Estimated by a model fitted to DFT

ML-predicted HSE06 run on wurtzite AlN, I_N substitutional defect immediately neighbouring one Sn atom in place of a host Al atom (remark: shallow levels aren't counted) finished: 0/-1 level, VBM-referenced = 4.9 eV
surrogate HSE06 run on zinc-blende AlAs in F-43m, single As vacancy immediately neighbouring the H interstitial (remark: shallow levels aren't counted) finished: transition level above valence band (+2/0) = 0.83 eV
ML-predicted HSE06 run on germanium, Sb replacing a Ge atom next to a Fe interstitial (remark: shallow levels aren't counted) finished: transition level above valence band (+2/+1) = 0.18 eV
ML-estimated HSE06 run on diamond cubic Si in Fd-3m, nearest-neighbor pair of a H_i interstitial and a chromium atom at an interstitial site (remark: shallow levels aren't counted) finished: transition level above valence band (+1/0) = 0.24 eV
ML-HSE06 run on 3C-SiC in F-43m, Sn_Si-F_i complex (remark: shallow levels aren't counted) finished: +1/-1 charge-state transition energy above the VBM = 0.71 eV
estimated HSE06 run on zinc-blende GaAs, complex of one Ni atom in an interstitial position and substitutional Cu on the Ga site at nearest-neighbour separation (remark: shallow levels aren't counted) finished: 0/-1 charge-state transition energy above the VBM = 0.7 eV
ML-HSE06 run on BN in F-43m, calcium at a boron site next to nickel on the boron site (remark: shallow levels aren't counted) finished: ε(+2/+1) above the valence band maximum = 0.1 eV
estimated HSE06 run on monoclinic HfO2 in P21/c, nearest-neighbor pair of a K_i interstitial and a Se atom occupying an O site (remark: shallow levels aren't counted) finished: position of the +5/+3 level above the VBM = 0.96 eV
ML-HSE06 run on bixbyite Y2O3, C at a site normally held by O adjacent to Ca on the Y sublattice (remark: shallow levels aren't counted) finished: 0/-1 level, VBM-referenced = 3.61 eV
ML-estimated HSE06 run on ceria (CeO2) in Fm-3m, C_Ce substitution paired with a Ta_Ce substitution (remark: shallow levels aren't counted) finished: transition level above valence band (+6/+5) = 0.01 eV
surrogate HSE06 run on diamond, Br on C's site next to P on C's site (remark: shallow levels aren't counted) finished: transition level above valence band (+3/+2) = 0.94 eV
ML-HSE06 run on 2H-WS2 in P63/mmc, nearest-neighbour configuration of one Mg atom in place of a host W atom and the P_W substitutional defect (remark: shallow levels aren't counted) finished: location of ε(-1/-2) above the valence band edge = 0.82 eV
ML-estimated HSE06 run on monoclinic ZrO2, N in place of one O atom next to Sn in place of one Zr atom (remark: shallow levels aren't counted) finished: thermodynamic charge transition level (-1/-3) from the valence band = 4.61 eV
ML-predicted HSE06 run on HfSiO4 in I41/amd, K substituting for Si in the first coordination shell of As substituting for O (remark: shallow levels aren't counted) finished: -1/-2 level, VBM-referenced = 3.53 eV
estimated HSE06 run on Si2N2O in Cmc21, substitutional Cl on the O sublattice paired with La on the Si site (remark: shallow levels aren't counted) finished: +1/0 ionization level above the VBM = 1.02 eV
ML-predicted HSE06 run on ZrSiO4 in I41/amd, Zn_Zr substitutional defect with substitutional N on the O site as its nearest neighbour (remark: shallow levels aren't counted) finished: +1/0 level, VBM-referenced = 2.05 eV
surrogate HSE06 run on bulk 2H-MoS2, complex of a Ge_Mo substitution and Na substituting for Mo (remark: shallow levels aren't counted) finished: position of the -1/-2 level above the VBM = 0.55 eV
ML-estimated HSE06 run on zinc-blende GaP, Li on Ga's site next to Si on Ga's site (remark: shallow levels aren't counted) finished: position of the 0/-1 level above the VBM = 0.28 eV
ML-HSE06 run on wurtzite BeO, Be monovacancy as a nearest neighbour of one Fe atom in an interstitial position (remark: shallow levels aren't counted) finished: transition level above valence band (0/-1) = 5.31 eV
ML-estimated HSE06 run on rhombohedral LaAlO3, complex of a Hf_Al substitution and a Fe atom at an interstitial site (remark: shallow levels aren't counted) finished: +2/+1 charge-state transition energy above the VBM = 3.69 eV
ML-HSE06 run on bixbyite In2O3, Li at a site normally held by In as a nearest neighbour of I on the O sublattice (remark: shallow levels aren't counted) finished: E(+3/+1) − E_VBM = 0.92 eV
ML-HSE06 run on SiGe, ordered as zinc blende (the real alloy is random), Al_Si-Pt_Ge complex (remark: shallow levels aren't counted) finished: 0/-1 level relative to the VBM = 0.4 eV
ML-estimated HSE06 run on bulk 2H-WSe2, Nb-on-W substitution as a nearest neighbour of Ta on the W sublattice (remark: shallow levels aren't counted) finished: E(-1/-2) − E_VBM = 0.4 eV
ML-HSE06 run on crystalline InGaZnO4, with Ga and Zn ordered in rows, nearest-neighbour pair of the Br_O substitutional defect and Be at a site normally held by Ga (remark: shallow levels aren't counted) finished: thermodynamic +3/+2 level above the valence band = 0.22 eV